Surrogate-model predictions

Ti3B4(001) on Nb2C(100)
functional: ML-r2SCAN+rVV10
work of separation: 4.1 J/m²

P63/mmc Zr2InN(10-10) on Pm-3m LaSn3(100)
functional: ML-r2SCAN+rVV10
work of separation: 1.4 J/m²